Properties predicted by machine learning for real and hypothetical materials

Calculations on the (103) surface of ZnRh3Ga4 (P4/mmm) with ML-r²SCAN yield a WF of 4.6 eV. With ML-r2SCAN with HSE06 band edges, we obtain for a Pb substitutional on Bi (PbBi) in BiSb3O9 (P2_1/m) (remark: further charges may be stable) a donor level (1+/0) above Ev of 1.0 eV. With ML-r²SCAN, we obtain for MgScGa5Ag3 (R3m) an intraband plasma energy at the r2SCAN level of 5.2 eV. With ML-r2SCAN+rVV10 with HSE06 band edges, we obtain for cubic TbHg(111)/hexagonal K3As(0001) (remark: this method failed a lab check; 4f levels left out) a φBn of -0.4 eV. Calculations on LiHf3N4 (R-3m) with ML-r²SCAN yield a compression modulus of 193 GPa. With ML-r2SCAN+rVV10, we obtain for the (102) surface of ScCuAl5 (P4/mmm) a specific surface energy of 1.4 J m⁻². Calculations on I4/mmm Sr3Ti2O7(001) on Fm-3m HgF2(111), fit 2 with ML-r2SCAN+rVV10 (remark: this method failed a lab check) yield an ideal work of separation of 1.1 J m⁻². Calculations on the (001) surface of Bi6SiSe3S2 (C2/m) with ML-r2SCAN+rVV10 yield a WF of 4.6 eV.